Estimates, from a fitted model

# ML-estimated mean atomic volume [Å³]; ML-estimated thermal conductivity κ [W/(m K)]
ErSe₇OCl₆ 27.7 0.72
H5SnC2SN6Cl 12.67 1.6
C₂₂H₁₂N₂O₂S₀.₇₅Mo₀.₂₅ 10.60 3.2
WNiCo₂O₆ 10.43 3.8
Zn₂Y₂SiO₇ 12.19 2.9
NiH12C10N4O4 9.75 2.8
Rb2SeBr6 32.4 0.56
Ca0.96Ge0.04PSe3 25.1 1.3